* Ti3Pt4Sn4 (space group Immm, #71): ML-DFT (r2SCAN) fraction of incident sunlight absorbed by an opaque specimen 44.3 %
* LaYRu (space group P2_1/c, #14): ML-DFT (r2SCAN) fraction of incident sunlight absorbed by an opaque specimen 45.3 %
* LaAuAlGa2 (space group Imm2, #44): ML-DFT (r2SCAN) fraction of incident sunlight absorbed by an opaque specimen 39.7 %
* Ca5Ag2Al (space group I4/mcm, #140): ML-DFT (r2SCAN) fraction of incident sunlight absorbed by an opaque specimen 29.6 %
* VRu2B2 (space group Cmmm, #65): ML-DFT (r2SCAN) fraction of incident sunlight absorbed by an opaque specimen 38.9 %
* Yb2Rh6C (space group R3, #146): ML-DFT (r2SCAN) fraction of incident sunlight absorbed by an opaque specimen 38.2 %
* Ca5Zr15Si6Ge2As8 (space group C2/m): ML-DFT (r2SCAN) fraction of incident sunlight absorbed by an opaque specimen 53.6 %
* MgGaInSn (space group P3m1, #156): ML-DFT (r2SCAN) fraction of incident sunlight absorbed by an opaque specimen 18.7 %